Properties predicted by machine learning for real and hypothetical materials (not simulated directly)

Calculations on Ba2ThTiO6 (space group R-3) with ML-r2SCAN yield a distance to the next conduction band of 0.0 eV. With ML-r²SCAN+U, we obtain for monoclinic Li11Ti6O18 (space group P2_1/m) an elastic constant (C13) of 62 GPa.